At the ML-DFT-r2SCAN level, Na2H4Te2O7 (space group P-1) shows a predicted min. direct gap of 4.31 eV.